Estimates from a network trained on simulations for real and hypothetical materials (not first-principles results).

| crystal | symmetry | theory | G-modulus [GPa] |
|---|---|---|---|
| Ca2 O5 Ti2 | P4₂/mmc, no. 131 | ML-r2SCAN | 72 |